ML estimates for materials that may not exist (not simulated directly).

an ML model of a dielectric-dependent hybrid with spin–orbit coupling run on β-In₀.₂₅Ga₁.₇₅O₃–β-Al₀.₅In₀.₅GaO₃ heterointerface grown on β-Ga₂O₃(2̄01) (remark: this method failed a lab check) finished: band offset VBM(β-In₀.₂₅Ga₁.₇₅O₃) − VBM(β-Al₀.₅In₀.₅GaO₃) = -0.27 eV
an ML model of a dielectric-dependent hybrid with spin–orbit coupling run on β-Al₁.₅Ga₀.₅O₃–β-Al₀.₇₅In₀.₂₅GaO₃ heterointerface grown on β-AlIn₀.₅Ga₀.₅O₃(010) (remark: this method failed a lab check) finished: band offset VBM(β-Al₁.₅Ga₀.₅O₃) − VBM(β-Al₀.₇₅In₀.₂₅GaO₃) = -0.15 eV
an ML model of a dielectric-dependent hybrid with spin–orbit coupling run on strontium hafnate–Ba₀.₅Pb₀.₅HfO₃ heterointerface grown on SrTiO₃(001) (remark: this method failed a lab check) finished: band offset VBM(SrHfO₃) − VBM(Ba₀.₅Pb₀.₅HfO₃) = -0.93 eV
an ML model of a dielectric-dependent hybrid with spin–orbit coupling run on Y0.5Bi0.5Sc0.5In0.5O3/SrHf0.25Sn0.75O3 on SrTiO3(001) (remark: this method failed a lab check) finished: band offset VBM(Y₀.₅Bi₀.₅Sc₀.₅In₀.₅O₃) − VBM(SrHf₀.₂₅Sn₀.₇₅O₃) = 1.71 eV
an ML model of a dielectric-dependent hybrid with spin–orbit coupling run on lanthanum gallate–LaAl₀.₇₅In₀.₂₅O₃ heterointerface grown on LaAl₀.₇₅In₀.₂₅O₃(001) (remark: this method failed a lab check) finished: band offset VBM(LaGaO₃) − VBM(LaAl₀.₇₅In₀.₂₅O₃) = -0.03 eV
an ML model of a dielectric-dependent hybrid with spin–orbit coupling run on barium titanate–Na₀.₅Ag₀.₅TaO₃ heterointerface grown on LaInO₃(001) (remark: this method failed a lab check) finished: band offset VBM(BaTiO₃) − VBM(Na₀.₅Ag₀.₅TaO₃) = -0.01 eV
an ML model of a dielectric-dependent hybrid with spin–orbit coupling run on silver niobate–K₀.₅Na₀.₅SbO₃ heterointerface grown on SrZrO₃(001) (remark: this method failed a lab check) finished: band offset VBM(AgNbO₃) − VBM(K₀.₅Na₀.₅SbO₃) = 0.93 eV
an ML model of a dielectric-dependent hybrid with spin–orbit coupling run on NaTa₀.₅Nb₀.₅O₃–Ba₀.₅Pb₀.₅Hf₀.₂₅Ge₀.₇₅O₃ heterointerface grown on NaTaO₃(001) (remark: this method failed a lab check) finished: band offset VBM(NaTa₀.₅Nb₀.₅O₃) − VBM(Ba₀.₅Pb₀.₅Hf₀.₂₅Ge₀.₇₅O₃) = -0.91 eV
an ML model of a dielectric-dependent hybrid with spin–orbit coupling run on β-Al1.25Ga0.75O3/β-Al0.5In0.25Ga1.25O3 on β-Al0.25Ga1.75O3(010) (remark: this method failed a lab check) finished: band offset VBM(β-Al₁.₂₅Ga₀.₇₅O₃) − VBM(β-Al₀.₅In₀.₂₅Ga₁.₂₅O₃) = -0.17 eV
an ML model of a dielectric-dependent hybrid with spin–orbit coupling run on CaSnO3/KTa0.25Sb0.75O3 on KTaO3(001) (remark: this method failed a lab check) finished: band offset VBM(CaSnO₃) − VBM(KTa₀.₂₅Sb₀.₇₅O₃) = -0.25 eV
an ML model of a dielectric-dependent hybrid with spin–orbit coupling run on β-Ga₂O₃–β-In₀.₅Ga₁.₅O₃ heterointerface grown on β-Al₀.₂₅Ga₁.₇₅O₃(010) (remark: this method failed a lab check) finished: band offset VBM(β-Ga₂O₃) − VBM(β-In₀.₅Ga₁.₅O₃) = -0.07 eV
an ML model of a dielectric-dependent hybrid with spin–orbit coupling run on lead hafnate–strontium germanate heterointerface grown on KTaO₃(001) (remark: this method failed a lab check) finished: band offset VBM(PbHfO₃) − VBM(SrGeO₃) = 0.63 eV
an ML model of a dielectric-dependent hybrid with spin–orbit coupling run on β-Al₀.₇₅In₀.₂₅GaO₃–β-AlGaO₃ heterointerface grown on β-Al₀.₂₅Ga₁.₇₅O₃(010) (remark: this method failed a lab check) finished: band offset VBM(β-Al₀.₇₅In₀.₂₅GaO₃) − VBM(β-AlGaO₃) = 0.03 eV
an ML model of a dielectric-dependent hybrid with spin–orbit coupling run on β-Al₀.₂₅Ga₁.₇₅O₃–β-Al₀.₇₅In₀.₅Ga₀.₇₅O₃ heterointerface grown on β-AlIn₀.₅Ga₀.₅O₃(010) (remark: this method failed a lab check) finished: band offset VBM(β-Al₀.₂₅Ga₁.₇₅O₃) − VBM(β-Al₀.₇₅In₀.₅Ga₀.₇₅O₃) = 0.03 eV
an ML model of a dielectric-dependent hybrid with spin–orbit coupling run on lead zirconate–SrHf₀.₂₅Sn₀.₇₅O₃ heterointerface grown on PbSnO₃(001) (remark: this method failed a lab check) finished: band offset VBM(PbZrO₃) − VBM(SrHf₀.₂₅Sn₀.₇₅O₃) = 1.42 eV
an ML model of a dielectric-dependent hybrid with spin–orbit coupling run on β-Al0.75Ga1.25O3/β-Al1.5In0.25Ga0.25O3 on β-AlGaO3(001) (remark: this method failed a lab check) finished: band offset VBM(β-Al₀.₇₅Ga₁.₂₅O₃) − VBM(β-Al₁.₅In₀.₂₅Ga₀.₂₅O₃) = 0.18 eV
an ML model of a dielectric-dependent hybrid with spin–orbit coupling run on Sr₀.₅Pb₀.₅TiO₃–Sr₀.₅Pb₀.₅SnO₃ heterointerface grown on KTa₀.₂₅Nb₀.₇₅O₃(001) (remark: this method failed a lab check) finished: band offset VBM(Sr₀.₅Pb₀.₅TiO₃) − VBM(Sr₀.₅Pb₀.₅SnO₃) = 0.47 eV
an ML model of a dielectric-dependent hybrid with spin–orbit coupling run on β-Al₁.₅Ga₀.₅O₃–β-Al₀.₇₅In₀.₂₅GaO₃ heterointerface grown on β-Ga₂O₃(001) (remark: this method failed a lab check) finished: band offset VBM(β-Al₁.₅Ga₀.₅O₃) − VBM(β-Al₀.₇₅In₀.₂₅GaO₃) = -0.24 eV
an ML model of a dielectric-dependent hybrid with spin–orbit coupling run on Ba₀.₅Pb₀.₅Zr₀.₅Ti₀.₅O₃–BiGaO₃ heterointerface grown on LaScO₃(001) (remark: this method failed a lab check) finished: band offset VBM(Ba₀.₅Pb₀.₅Zr₀.₅Ti₀.₅O₃) − VBM(BiGaO₃) = -0.29 eV
an ML model of a dielectric-dependent hybrid with spin–orbit coupling run on β-Al1.25In0.25Ga0.5O3/β-In0.25Ga1.75O3 on β-Al0.75Ga1.25O3(010) (remark: this method failed a lab check) finished: band offset VBM(β-Al₁.₂₅In₀.₂₅Ga₀.₅O₃) − VBM(β-In₀.₂₅Ga₁.₇₅O₃) = -0.12 eV
an ML model of a dielectric-dependent hybrid with spin–orbit coupling run on β-Al₁.₅In₀.₅O₃–β-Al₀.₅Ga₁.₅O₃ heterointerface grown on β-Ga₂O₃(010) (remark: this method failed a lab check) finished: band offset VBM(β-Al₁.₅In₀.₅O₃) − VBM(β-Al₀.₅Ga₁.₅O₃) = -0.32 eV
an ML model of a dielectric-dependent hybrid with spin–orbit coupling run on β-Ga₂O₃–β-Al₁.₅In₀.₅O₃ heterointerface grown on β-Al₁.₂₅Ga₀.₇₅O₃(001) (remark: this method failed a lab check) finished: band offset VBM(β-Ga₂O₃) − VBM(β-Al₁.₅In₀.₅O₃) = 0.16 eV
an ML model of a dielectric-dependent hybrid with spin–orbit coupling run on Ba₀.₅Pb₀.₅Ti₀.₅Ge₀.₅O₃–SrZr₀.₇₅Hf₀.₂₅O₃ heterointerface grown on SrTiO₃(001) (remark: this method failed a lab check) finished: band offset VBM(Ba₀.₅Pb₀.₅Ti₀.₅Ge₀.₅O₃) − VBM(SrZr₀.₇₅Hf₀.₂₅O₃) = 1.09 eV
an ML model of a dielectric-dependent hybrid with spin–orbit coupling run on PbZr₀.₂₅Ti₀.₇₅O₃–barium titanate heterointerface grown on Ba₀.₅Sr₀.₅Hf₀.₂₅Sn₀.₇₅O₃(001) (remark: this method failed a lab check) finished: band offset VBM(PbZr₀.₂₅Ti₀.₇₅O₃) − VBM(BaTiO₃) = 0.59 eV